| Formula | Space group | Theory | Daylight through a 10 nm film [%] |
|---|---|---|---|
| MoNiIn10 | Pbcn, no. 60 | ML-r2SCAN meta-GGA | 13.3 |
| Ir4CaGe6 | I-42m, no. 121 | ML-r2SCAN meta-GGA | 27.1 |
| Ga2ZnRu5Sc2 | P4/mbm, no. 127 | ML-r2SCAN meta-GGA | 30.7 |
| Mo2CoIn3Nb8La4 | P4/mmm, no. 123 | ML-r2SCAN meta-GGA | 18.2 |
| Mg2La2O3 | C2/m, no. 12 | ML-r2SCAN meta-GGA | 53.5 |
| Sr3Sc11 | Immm | ML-r2SCAN meta-GGA | 32.9 |
| Ga2Pd4Sr | P42/mnm, no. 136 | ML-r2SCAN meta-GGA | 26.8 |
| Ir2Ni11MnTa12Y2 | P4mm, no. 99 | ML-r2SCAN meta-GGA | 19.4 |
| Zn5IrSc | P-3m1, no. 164 | ML-r2SCAN meta-GGA | 27.2 |
| LaRuMg | P-62m | ML-r2SCAN meta-GGA | 17.8 |
| NbTi3C4 | Amm2, no. 38 | ML-r2SCAN meta-GGA | 24.9 |
| Nb4Si2N | Fd-3m | ML-r2SCAN meta-GGA | 19.4 |
| PdTiN | P4/nmm, no. 129 | ML-r2SCAN meta-GGA | 29.5 |
| Au9Ir3Zn4Nb8 | P4/mmm, no. 123 | ML-r2SCAN meta-GGA | 19.5 |
| GaInSrBa | I-4, no. 82 | ML-r2SCAN meta-GGA | 31.1 |
| Th8Y8Te4P7S5 | P1, no. 1 | ML-r2SCAN meta-GGA | 61.6 |
| AlNi6Si | Fm-3m, no. 225 | ML-r2SCAN meta-GGA | 18.6 |
| Al8Ru2Ni3 | Cmmm, no. 65 | ML-r2SCAN meta-GGA | 33.8 |
| Ga7MgCa2 | P-4m2, no. 115 | ML-r2SCAN meta-GGA | 14.0 |
| AlPt4Sn5 | R-3m, no. 166 | ML-r2SCAN meta-GGA | 24.8 |
| BaMg5Sb2 | Immm | ML-r2SCAN meta-GGA | 25.9 |
| ordered Ca4As0.5P2.5 | I-4, no. 82 | ML-r2SCAN meta-GGA | 83.0 |
| Zn3La4Si5 | P-6m2, no. 187 | ML-r2SCAN meta-GGA | 27.1 |
| FeNb4W4 | I4/mmm, no. 139 | ML-r2SCAN meta-GGA | 16.3 |